Q: What does ML-HSE06+D3 give for Al2TeS5 (P-1)?
A: The energy of formation is -0.70 eV/atom.

Task: estimate the ML-r²SCAN result for trigonal LaRhTe (P3m1, no. 156).
Answer: energy of formation -1.22 eV/atom

Q: What does ML-HSE give for monoclinic Rh₈S (P2₁/m, no. 11)?
A: The energy of formation is -0.06 eV/atom.

Q: What does ML-r²SCAN give for monoclinic GdP₅ (P2₁/m, no. 11)?
A: The energy of formation is -0.65 eV/atom.